Surrogate-model predictions

Crystal, Functional, Remark, Ideal work of separation [J/m2]
β-BaB₂O₄(11-20)/rhombohedral Ca₂PI(0001) interface, ML-predicted r2SCAN+rVV10, -, 0.4
orthorhombic Cr₃C₂(100)/tetragonal Pd₄Se(110) interface, ML-predicted r2SCAN+rVV10, -, 4.2
rhombohedral Bi(01-12)/orthorhombic Cu₂SnTe₃(010) interface, ML-predicted r2SCAN+rVV10, -, 0.4
orthorhombic Fe₃Al₂Si₄(010)/cubic BN(110) interface, ML-predicted r2SCAN+rVV10, this method failed a lab check: work of separation, 2.1
cubic Sc₃InN(110)/trigonal PtS₂(0001) interface, ML-predicted r2SCAN+rVV10, this method failed a lab check: work of separation, 2.2
orthorhombic Cu₃Sn(021)/orthorhombic Pd₇Se₄(110) interface, ML-predicted r2SCAN+rVV10, -, 2.2
Pb(001)–zircon-type ZrSiO₄(101) interface, ML-predicted r2SCAN+rVV10, this method failed a lab check: a work of adhesion's change between two substrates, 0.8
hexagonal TaSi₂(10-10)/rutile CoF₂(100) interface, ML-predicted r2SCAN+rVV10, this method failed a lab check: work of separation, 2